Estimated by a model fitted to DFT

InGaZnO4 in P2/m, La on the Zn site paired with Mn substituting for Zn, an ordered alloy | ML-predicted HSE06 | fixed-charge binding energy (q = +2): -0.08 eV
zinc-blende GaSb in F-43m, complex of an Y_Ga substitution and a hydrogen interstitial | ML-HSE06 | neutral binding energy: 0.27 eV
ZrO2, Ru_i, q = 0, tetragonal | surrogate r2SCAN | energy barrier for diffusion (excluding formation): 1.79 eV
wurtzite AlN in P63mc, Cl on N's site next to interstitial Mn | ML-predicted HSE06 (remark: shallow levels aren't counted) | (+2/+1) level measured from the valence band maximum: 3.96 eV